Neural-network predictions for materials that may not exist (not calculations)

When amorphous iron-silicon-boron (58 at.% Fe, 10 at.% Si and 32 at.% B) is calculated with ML-r2SCAN (remark: a learned potential made the glass), the formation energy E<sub>f</sub> is -0.05 eV atom⁻¹. When amorphous Hf/Sr-doped SiO<sub>2</sub> (11 cation % Hf and 6 cation % Sr) is calculated with ML-r²SCAN+rVV10 (remark: a learned potential made the glass), the formation energy E<sub>f</sub> is -3.07 eV atom⁻¹. We ran ML-r²SCAN+rVV10 on amorphous arsenic-antimony-selenium (22 at.% As, 15 at.% Sb and 63 at.% Se) (remark: a learned potential made the glass) and found that its formation energy E<sub>f</sub> is -0.08 eV atom⁻¹. When a-Sn-Al-Ta-O (cation ratio Sn:Al:Ta = 48:44:8) is calculated with ML-r²SCAN+rVV10 (remark: a learned potential made the glass), the formation energy E<sub>f</sub> is -2.43 eV atom⁻¹. When a-Ni<sub>5</sub>Ta<sub>3</sub>B<sub>2</sub> is calculated with ML-r2SCAN (remark: a learned potential made the glass), the formation energy E<sub>f</sub> is -0.21 eV atom⁻¹. When a-Ge-Sn-Zn-W-O (cation ratio Ge:Sn:Zn:W = 42:26:19:13) is calculated with ML-r²SCAN+rVV10 (remark: a learned potential made the glass), the formation energy E<sub>f</sub> is -1.77 eV atom⁻¹. When amorphous aluminum-cobalt-boron (86 at.% Al, 5 at.% Co and 9 at.% B) is calculated with ML-r2SCAN (remark: a learned potential made the glass), the formation energy E<sub>f</sub> is 0.05 eV atom⁻¹. When a-Ga-Zr-O (cation ratio Ga:Zr = 75:25) is calculated with ML-r²SCAN+rVV10 (remark: a learned potential made the glass), the formation energy E<sub>f</sub> is -2.45 eV atom⁻¹.